ML estimates (not simulated directly)

amorphous In0.48Ga0.45K0.07O1.43 / ML-r2SCAN (remark: a learned potential made the glass) / static k value: 13
amorphous Al0.6Ti0.3Hf0.1O1.7 / ML-r2SCAN (remark: a learned potential made the glass) / static k value: 15
amorphous Sn56Ca25Zn19 oxide / ML-r2SCAN (remark: a learned potential made the glass) / static k value: 14
amorphous N83Ti17 oxide / ML-r2SCAN (remark: a learned potential made the glass) / static k value: 9
amorphous Si0.41Ge0.33W0.17B0.09O2.12 / ML-r2SCAN (remark: a learned potential made the glass) / static k value: 5.1
amorphous Mo88Sc12 oxide / ML-r2SCAN (remark: a learned potential made the glass) / static k value: 12
amorphous Te0.72As0.16Ge0.08Ga0.04 / ML-r2SCAN (remark: a learned potential made the glass) / static k value: 27
amorphous Ge31As13Sb10Pb46 / ML-r2SCAN (remark: a learned potential made the glass) / static k value: 31